Surrogate-model predictions

Within ML-predicted r²SCAN+rVV10, Pm-3n Nb3Te(111) deposited on P-3m1 BaMg2P2(0001) (remark: this method failed a lab check: work of separation) is found to have a work of separation of 2.45 J/m². Within ML-predicted r²SCAN+rVV10, R-3m Sb2Te3(0001) deposited on I41/a CaZnF4(001) is found to have a work of separation of 0.27 J/m².